Surrogate-model predictions for known or invented materials (not simulated directly):

Calculations on La5Ni2Ga in I4/mcm with ML-r²SCAN yield an elastic constant C11 of 58 GPa.